Neural-network predictions for possibly hypothetical materials (not calculations)

When a-Hf–Al–Si–O–N (25.8 at.% Hf, 9.2 at.% Al, 1.8 at.% Si, 51.1 at.% O and 12 at.% N) is calculated with ML-r2SCAN with HSE06's shift (remark: a learned potential made the glass; this method failed a lab check), the predicted Tauc gap is 4.2 eV.
When YTi₂N₂ (space group #166) is calculated with ML-r²SCAN, the bulk modulus is 172 GPa.